Neither calculated nor measured, every value below is a machine-learned model's estimate of what the named method would find. Some random noise has been added.

What does estimated HSE06 give for the neutral-state binding energy of the Ga-on-Si substitution directly beside Br substituting for Si in SiGe? 1.5 eV.
We report the estimated HSE06 overall binding energy for a vacant site bordered by one Sb and one Mg in substitutional positions in Ge (remark: all defects neutral) as 3.6 eV.
The interfacial segregation energy (energy at the preferred interface site, taking the semiconductor interior as zero) for the TiSi (FeB type)/Ge(111) heterointerface hosting an interstitial vanadium atom (remark: an idealized interface), according to estimated r2SCAN, is -2.34 eV.
The table lists the estimated HSE06 capture energy (drop in energy on adding one neutral interstitial to the neutral cluster) for an extra Al atom between lattice sites added to the SV complex in Si (Fd-3m) as about 5.1 eV.
The incremental binding energy (separate cluster and interstitial minus the combined complex, all neutral) for the Ru interstitial added to a vacancy whose nearest neighbours include three Te in Ge (Fd-3m), according to estimated HSE06, is about 1.7 eV.
Entry for substitutional N on the C site with Ag occupying one Si site as its nearest neighbour in 4H-SiC: estimated HSE06 pair binding strength (energy by which the neutral pair lies below its separate neutral constituents) = about 3.15 eV.
With estimated HSE06, the neutral-state binding energy for the 1NN complex of Ta substituting for Mo with a vacant Mo site in monolayer MoS2 is 0.7 eV.
According to estimated r2SCAN, the separation energy per unit area (after relaxation, impurity kept on the side that minimizes the energy) for the Pd(111)/BaO-ended cubic perovskite-type BaSnO3(001) boundary decorated with F impurities at 6.9e14 cm⁻² (remark: not checked against measurements) equals about 0.7 J/m².
The neutral-state binding energy for the Bi_Mg substitutional defect with the Hf interstitial as its nearest neighbour in MgO, according to estimated HSE06, is 4.6 eV.
The estimated r2SCAN number for the interfacial dopant segregation energy of substitutional Se at the interface between W and SiGe(110) (remark: an idealized interface) is about -1.7 eV.
For CuPd(110)/Mo2N(001) (anti-anatase structure) with 4.2 S atoms per square nanometre between film and substrate (remark: this method has passed no lab check, and failed one on pairs that react), we find the estimated r2SCAN+rVV10 relaxed separation work to be 1.9 J/m².
In this work, the binding energy (neutral pair relative to its separate neutral parts, positive if bound) for the first-neighbour pair formed by N at an interstitial site and one S atom in an interstitial position in HfSiO4 (I41/amd) at the estimated HSE06 level is 2.96 eV.
Note on the nearest-neighbour pair of Si on the Mo sublattice and F at a site normally held by Mo in monolayer MoTe2 (remark: all defects neutral): binding energy with estimated HSE06 is 1.4 eV.
